Within ML-r2SCAN, Hf6Zn5Cr6Co4Rh3 in P2/c is found to have a widest phonon gap of 2 cm-1. Within ML-r2SCAN, cubic Cu₃TaS₄ in P-43m, No. 215 is found to have a widest phonon gap of 128 cm-1. Within ML-r2SCAN, hexagonal YSn₇Ru₂Au₅ in P6₃/mmc, No. 194 is found to have a widest phonon gap of 11 cm-1. Within ML-r2SCAN, monoclinic CsLiSnS₂ in C2/m, No. 12 is found to have a widest phonon gap of 28 cm-1.